Task: estimate the ML-r2SCAN+rVV10 result for melt-quenched amorphous Al25.6Ti10.5Zr1.5O62.4 (remark: a learned potential made the glass).
Answer: formation energy -3.27 eV atom⁻¹